Estimated by a model fitted to DFT

ThSe2(100) on top of AlSb(110) / estimated r2SCAN+rVV10 / work of separation: 0.45 J/m²